Predictions of a model fitted to DFT for materials that may not exist (not calculations):

* Y2Ir intermetallic (Fm-3m), (111) slab: ML-r2SCAN meta-GGA surface energy 0.94 J/m2
* amorphous Si0.45La0.36Al0.19O1.53N0.13: an ML model of a learned potential density 4.13 g/cm³
* AlMgO6ScTi (Pna21), temperature: 300: ML-r2SCAN meta-GGA mean lattice thermal conductivity with one isotope of each element at 300 K by the Boltzmann equation in r2SCAN 6.1 W/(m K)
* Mg12TlB3N12 (I4/m): ML-r2SCAN meta-GGA mean electron effective mass 0.35 m_e
* In0.1875Ga0.8125As0.5625P0.4375–In0.375Al0.625As0.25P0.75 heterointerface on AlP(001): ML-HSE06 + SOC (remark: this method failed a lab check) electron barrier from the first layer into the second -0.33 eV
* Fm-3m BaO(100) on P-43m Cu3NbS4(110): ML-r²SCAN+rVV10 with HSE06 band edges valence offset (film less substrate) 0.11 eV
* Mg6Cu8SnPd intermetallic (I4/mmm): ML-DFT (PBEsol) shear modulus 38.7 GPa
* FeGaIrMg3Y3 (P-6): ML-r2SCAN meta-GGA plasma frequency 2.41 eV
* amorphous Al2O3-Y2O3-Ta2O5 (molar ratio 65:29:6): ML-r2SCAN meta-GGA (remark: a learned potential made the glass) formation energy -3.32 eV/atom
* Fe77P18Mo5 glass: ML-r2SCAN meta-GGA (remark: a learned potential made the glass) density 7.35 g/cm³
* MgCd2ZnSe4 (I-4), Al on Zn's site: ML-r²SCAN+rVV10 with HSE06 band edges (remark: further charges may be stable) transition level above valence band (+1/0) 2.21 eV
* Ti2Ga on top of 3C-SiC(110): ML-r²SCAN with HSE06 band edges (remark: this method failed a lab check) electron barrier 0.29 eV